Estimates for ideal, clean interfaces

* hexagonal NbN(10-12) with a Nb3Pt(100) overlayer: estimated r²SCAN+rVV10 work of separation per unit area 4.25 J m-2
* F-43m SiC(111)B on Fm-3m Tl2PtCl6(111): estimated r²SCAN+rVV10 work of separation per unit area 0.9 J m-2
* cubic LaAlO3(110) with a SrZnF4(001) overlayer: estimated r²SCAN+rVV10 work of separation per unit area 1.64 J m-2
* Cmcm V2B3(010) on Fm-3m HfO2(111): estimated r²SCAN+rVV10 (remark: this method failed a lab check: work of separation) work of separation per unit area 2.31 J m-2
* Pm-3m SrHg(100) on P63/mmc Hf(10-11): estimated r²SCAN+rVV10 work of separation per unit area 2.41 J m-2
* AgMg(110) on KTaO3(110) (cubic perovskite structure): estimated r²SCAN+rVV10 (remark: this method failed a lab check: a work of adhesion's change between two substrates) interface separation energy 1.1 J m-2
* TiRe(111) with a NdZn(110) overlayer: estimated r²SCAN+rVV10 work of separation per unit area 3.55 J m-2
* NbAs(001) with a TbZn(110) overlayer: estimated r²SCAN+rVV10 work of separation per unit area 3.38 J m-2
* Pm-3m PrCd(110) on I41/a CaZnF4(101): estimated r²SCAN+rVV10 (remark: this method failed a lab check: work of separation) work of separation per unit area 1.81 J m-2
* CuAu(110) with a Mo3Ga(111) overlayer: estimated r²SCAN+rVV10 work of separation per unit area 3.6 J m-2
* TiAlN2(110) [rock salt (100)] with a ZrS(001) overlayer: estimated r²SCAN+rVV10 work of separation per unit area 1.02 J m-2
* cubic La2O3(110) with a ZrB2(10-11) overlayer: estimated r²SCAN+rVV10 (remark: this method failed a lab check: work of separation) work of separation per unit area 1.3 J m-2
* BaPd(010) with a Ti3AlN(110) overlayer: estimated r²SCAN+rVV10 work of separation per unit area 1.7 J m-2
* P4/mcc TaTe4(110) on Pnma Ca3AsN(100): estimated r²SCAN+rVV10 (remark: this method failed a lab check: work of separation) work of separation per unit area 0.94 J m-2
* AgInO2(01-12) with a TaNi2(001) overlayer: estimated r²SCAN+rVV10 (remark: this method failed a lab check: work of separation) work of separation per unit area 2.5 J m-2
* Ru(0001) with a Sn(110) overlayer: estimated r²SCAN+rVV10 work of separation per unit area 3.01 J m-2